Estimated by a model fitted to DFT

1. P63/mcm Y5Si3(10-10) on P4/nmm LaCuOSe(100): ML-estimated r2SCAN+rVV10 (remark: this method failed a lab check: work of separation) work of separation (WoS) 1.8 J m⁻²
2. Ba2ZnO3(010) covered by Ta2GaC(0001): ML-estimated r2SCAN+rVV10 (remark: this method failed a lab check: work of separation) work of separation (WoS) 0.62 J m⁻²
3. TiH2(101) covered by ZrRh3(100): ML-estimated r2SCAN+rVV10 work of separation (WoS) 3.9 J m⁻²
4. AgTcO4(112) covered by XeF2(101): ML-estimated r2SCAN+rVV10 work of separation (WoS) 0.3 J m⁻²
5. PtS2(0001) covered by SrV2O6(100): ML-estimated r2SCAN+rVV10 work of separation (WoS) 0.19 J m⁻²
6. Tl2PtCl6(111) covered by Ru(0001): ML-estimated r2SCAN+rVV10 (remark: this method failed a lab check: work of separation) work of separation (WoS) 1.06 J m⁻²
7. Ba3Nb2O8(0001) covered by Fe(110): ML-estimated r2SCAN+rVV10 (remark: this method failed a lab check: work of separation) work of separation (WoS) 0.42 J m⁻²
8. CaCN2(01-12) covered by ZrMo2(100): ML-estimated r2SCAN+rVV10 (remark: this method failed a lab check: work of separation) work of separation (WoS) 1.43 J m⁻²